# Machine-learning estimates for possibly hypothetical materials (not simulated directly)

Calculations on H$_{3}$PbC$_{4}$N$_{3}$O$_{4}$ (P2/m) with ML-r2SCAN+rVV10 yield a hole effective mass of 2.04 m_e.
With ML-DFT (r2SCAN), we obtain for sodium zinc oxide (Na$_{2}$ZnO$_{2}$) (P2$_{1}$/c) (at a temperature of 300 K) a lattice thermal conductivity κ$_{pure}$ of isotopically pure material of 2.82 W/m-K.
Calculations on radium magnesium oxide (RaMgO$_{2}$) (Cmcm) with ML-hybrid DFT (HSE06) yield an electronic contribution to the dielectric constant of 3.48.
With ML-r2SCAN with HSE06 band edges, we obtain for Rh2P on AlGaN2(000-1) (remark: this method failed a lab check) a Schottky barrier Φ$_{n}$ of 2.27 eV.